Estimates, from a fitted model

# ML-estimated thermal conductivity [W m⁻¹ K⁻¹]; ML-estimated volume per atom V₀ [Å³/atom]; ML-estimated melting temperature [K]; ML-estimated Debye temperature [kelvin]
Lu$_2$O$_{21}$Si$_6$Tb$_2$Yb$_2$ (C2/m): 4.4 12.72 2189 477
europium thulium nickel oxide EuTm$_2$Ni$_3$O$_5$: 3.7 12.75 1835 340
zinc beryllium selenide Zn$_{0.75}$Be$_{0.25}$Se: 5.7 21.2 1631 304
Na7In3Se2S6: 1.2 24.7 1095 231
CoSb$_{0.2}$As$_{2.8}$: 10 17.51 1264 404
Fe$_{1.88}$Mg$_{0.12}$SiS$_4$: 2.1 18.69 1400 356
thulium gallium oxide TmGaO$_3$: 7.3 11.73 2139 486
EuSc2O4: 3.5 12.62 2256 514